Task: estimate the ML-r2SCAN+U result for potassium nickel neptunium nitride (K2NiNpN6) [P2_1, no. 4].
Answer: ΔE to next CB (same spin) 0.05 eV

Task: estimate the ML-r2SCAN+U result for CsRb5ZnFeO5 [C2].
Answer: ΔE to next CB (same spin) 0.91 eV

Q: What does ML-r2SCAN+U give for magnesium iron indium oxide (Mg30FeInO32) [Pmmm, no. 47]?
A: The ΔE to next CB (same spin) is 0.30 eV.

Task: estimate the ML-r2SCAN+U result for Mg9Mo10O24 [P-1].
Answer: ΔE to next CB (same spin) 0.03 eV

Task: estimate the ML-r²SCAN result for GdYS3 [Pnma].
Answer: ΔE to next CB (same spin) 0.24 eV

Task: estimate the ML-r²SCAN result for lithium iridium oxide (Li3IrO4) [Cmmm, no. 65].
Answer: ΔE to next CB (same spin) 0.06 eV

Q: What does ML-r²SCAN give for Cs3NpCl7 [Cm]?
A: The ΔE to next CB (same spin) is 0.02 eV.

Task: estimate the ML-r2SCAN+U result for Cr1 Fe4 Li4 Mn3 O16 [Pm, no. 6].
Answer: ΔE to next CB (same spin) 0.20 eV